According to ML-r2SCAN with HSE06 band edges, the O-terminated diamond(001)–OsB<sub>2</sub> interface (remark: this method failed a lab check) has a Schottky barrier to the conduction band of 3.17 eV.
According to ML-r2SCAN with HSE06 band edges, the Si(001)–AuZn interface (remark: this method failed a lab check) has a Schottky barrier to the conduction band of 0.69 eV.